* (013)-oriented HgZn$_{2}$Te$_{3}$ surface in Imm2: ML-r²SCAN+rVV10 surface formation energy 0.39 J/m^2
* (10$\bar{1}$1)-oriented Sr$_{3}$Nb$_{2}$O$_{8}$ surface in R$\bar{3}$m: ML-r²SCAN+rVV10 surface formation energy 0.87 J/m^2